Surrogate-model predictions

[ML-predicted r2SCAN+rVV10] cadmium (10-10)/hexagonal cadmium sulfide (10-10) junction (remark: this method failed a lab check: work of separation): work of separation = 0.63 J/m²
[ML-predicted r2SCAN+rVV10] F-43m GaSb(111)A on P63/mmc Li3P(10-10): work of separation = 1 J/m²
[ML-predicted r2SCAN+rVV10] P63/mmc V2AlC(0001) on I4/mmm Gd2BiO2(101): work of separation = 2.7 J/m²
[ML-predicted r2SCAN+rVV10] krypton difluoride (112)/silicon diselenide (010) junction: work of separation = 0.23 J/m²